Machine-learning estimates.

crystal & method & remark & result \\
\hline
non-crystalline Ga–Te–Se–S (19 at.% Ga, 46 at.% Te, 5 at.% Se and 30 at.% S) & ML-HSE06 & a learned potential made the glass & predicted gap without tail states 1.43 eV \\
non-crystalline Ge–As–Sb (15 at.% Ge, 20 at.% As and 65 at.% Sb) & ML-r²SCAN+D3 & a learned potential made the glass & predicted gap without tail states 1.06 eV \\
non-crystalline Ge–As–Se (23 at.% Ge, 4 at.% As and 73 at.% Se) & ML-HSE06 & a learned potential made the glass & predicted gap without tail states 2.38 eV \\
amorphous Si69Al31 oxynitride with 10% N & ML-HSE06 & a learned potential made the glass & predicted gap with tail states 5.12 eV \\
non-crystalline silicon tantalum oxide (Ta/(Si+Ta) = 0.28) & ML-r2SCAN & a learned potential made the glass & predicted gap with tail states 4.21 eV \\
non-crystalline Si–Sb–Te–Se (7 at.% Si, 7 at.% Sb, 39 at.% Te and 47 at.% Se) & ML-HSE06 & a learned potential made the glass & predicted gap without tail states 1.59 eV \\
amorphous As16S7Te72Se5 & ML-HSE06 & a learned potential made the glass & predicted gap without tail states 1.28 eV \\
non-crystalline silicon aluminum yttrium oxide (Al/(Si+Al+Y) = 0.22, Y/(Si+Al+Y) = 0.04) & ML-HSE06 & a learned potential made the glass & predicted gap with tail states 5.99 eV \\
non-crystalline aluminum silicon scandium magnesium oxide (Si/(Al+Si+Sc+Mg) = 0.34, Sc/(Al+Si+Sc+Mg) = 0.11, Mg/(Al+Si+Sc+Mg) = 0.1) & ML-r2SCAN & a learned potential made the glass & predicted gap with tail states 4.31 eV \\
amorphous Si66Al25La5Sr4 oxynitride with 37% N & ML-r2SCAN & a learned potential made the glass & predicted gap with tail states 3.36 eV \\
amorphous Mg39Si35Ta26 oxide & ML-r2SCAN & a learned potential made the glass & predicted gap with tail states 4.00 eV \\
non-crystalline silicon scandium oxide (Sc/(Si+Sc) = 0.47) & ML-r2SCAN & a learned potential made the glass & predicted gap with tail states 4.30 eV \\
amorphous Al69Sb25Ti6 oxide & ML-r2SCAN & a learned potential made the glass & predicted gap with tail states 3.21 eV \\
amorphous La42Sr31Si27 oxide & ML-r2SCAN & a learned potential made the glass & predicted gap with tail states 4.04 eV \\
amorphous Si60Y35Ti5 oxide & ML-HSE06 & a learned potential made the glass & predicted gap with tail states 4.96 eV \\
non-crystalline Si–As–Se (26 at.% Si, 13 at.% As and 61 at.% Se) & ML-HSE06 & a learned potential made the glass & predicted gap without tail states 2.77 eV \\
non-crystalline scandium tantalum silicon oxide (Ta/(Sc+Ta+Si) = 0.15, Si/(Sc+Ta+Si) = 0.09) & ML-HSE06 & a learned potential made the glass & predicted gap with tail states 5.07 eV \\
non-crystalline Ga–Ge–Si–As–Te (11 at.% Ga, 4 at.% Ge, 48 at.% Si, 19 at.% As and 18 at.% Te) & ML-r²SCAN+D3 & a learned potential made the glass & predicted gap without tail states 1.43 eV \\
non-crystalline GeTiON (30.2 at.% Ge, 3.7 at.% Ti, 62.8 at.% O and 3.3 at.% N) & ML-r2SCAN & a learned potential made the glass & predicted gap with tail states 3.23 eV \\
non-crystalline Ge–Si–Sb–Te–Se (16 at.% Ge, 20 at.% Si, 12 at.% Sb, 45 at.% Te and 7 at.% Se) & ML-r²SCAN+D3 & a learned potential made the glass & predicted gap without tail states 1.20 eV \\
non-crystalline silicon strontium oxide (Sr/(Si+Sr) = 0.11) & ML-r2SCAN & a learned potential made the glass & predicted gap with tail states 4.47 eV \\
non-crystalline Si–As–Te–Se (13 at.% Si, 15 at.% As, 42 at.% Te and 30 at.% Se) & ML-r²SCAN+D3 & a learned potential made the glass & predicted gap without tail states 1.31 eV \\
amorphous Ge53Sb13Se34 & ML-HSE06 & a learned potential made the glass & predicted gap without tail states 1.48 eV \\
non-crystalline SiLaAlON (27.2 at.% Si, 9.6 at.% La, 1.5 at.% Al, 42.5 at.% O and 19.1 at.% N) & ML-HSE06 & a learned potential made the glass & predicted gap with tail states 4.45 eV \\